# Estimates from a network trained on simulations for real and hypothetical materials (not calculations)

Crystal & Method & Remark & Work of separation W$_{sep}$ [J m-2] \\
\hline
PdPS bilayer & ML-r2SCAN+rVV10 & this method failed a lab check & 0.440 \\
CdInGaTe$_4$ bilayer & ML-r2SCAN+rVV10 & this method failed a lab check & 0.265 \\
BiSe$_2$ bilayer & ML-r2SCAN+rVV10 & this method failed a lab check & 0.338 \\
bilayer BiPS3 & ML-r2SCAN+rVV10 & this method failed a lab check & 0.249 \\
PdSeS bilayer & ML-r2SCAN+rVV10 & this method failed a lab check & 0.413 \\
MnPS$_4$ bilayer & ML-r2SCAN+rVV10 & this method failed a lab check & 0.256 \\
TiTe$_5$ bilayer & ML-r2SCAN+rVV10 & this method failed a lab check & 0.291 \\
bilayer LiOH & ML-r2SCAN+rVV10 & this method failed a lab check & 0.307 \\
bilayer MgGa2S6 & ML-r2SCAN+rVV10 & this method failed a lab check & 0.286 \\
bilayer ZrTiS4 & ML-r2SCAN+rVV10 & this method failed a lab check & 0.296 \\
TaReSe$_4$ bilayer & ML-r2SCAN+rVV10 & this method failed a lab check & 0.350 \\
WSe$_2$ bilayer & ML-r2SCAN+rVV10 & this method failed a lab check & 0.350 \\
LuTaS$_4$ bilayer & ML-r2SCAN+rVV10 & this method failed a lab check & 0.268 \\
NbTe$_2$Br$_2$ bilayer & ML-r2SCAN+rVV10 & this method failed a lab check & 0.239 \\
NbNiTe$_3$ bilayer & ML-r2SCAN+rVV10 & this method failed a lab check & 0.359 \\
bilayer MnSbSe3 & ML-r2SCAN+rVV10 & this method failed a lab check & 0.360 \\
bilayer MoZnTeO6 & ML-r2SCAN+rVV10 & this method failed a lab check & 0.539 \\
Cu$_2$Br(OH)$_3$ bilayer & ML-r2SCAN+rVV10 & this method failed a lab check & 0.668 \\
FeBr$_3$ bilayer & ML-r2SCAN+rVV10 & this method failed a lab check & 0.202 \\
TeTaSe$_4$ bilayer & ML-r2SCAN+rVV10 & this method failed a lab check & 0.320 \\
Hg$_3$PSe$_4$I bilayer & ML-r2SCAN+rVV10 & this method failed a lab check & 0.305 \\
PI$_3$ bilayer & ML-r2SCAN+rVV10 & this method failed a lab check & 0.202 \\
bilayer Sc2SbI2 & ML-r2SCAN+rVV10 & this method failed a lab check & 0.240 \\
NbFeTe$_2$ bilayer & ML-r2SCAN+rVV10 & this method failed a lab check & 0.356 \\
FeOCl bilayer & ML-r2SCAN+rVV10 & this method failed a lab check & 0.222 \\
TiVSe$_4$ bilayer & ML-r2SCAN+rVV10 & this method failed a lab check & 0.349 \\
Ta$_3$SI$_7$ bilayer & ML-r2SCAN+rVV10 & this method failed a lab check & 0.262 \\
Cu$_2$MoS$_4$ bilayer & ML-r2SCAN+rVV10 & this method failed a lab check & 0.280 \\
Cr$_2$CCl$_2$ bilayer & ML-r2SCAN+rVV10 & this method failed a lab check & 0.260 \\
bilayer Bi2Te3 (group 2) & ML-r2SCAN+rVV10 & this method failed a lab check & 0.301 \\
SbC$_4$N$_4$F(H$_2$N)$_2$ bilayer & ML-r2SCAN+rVV10 & this method failed a lab check & 0.325 \\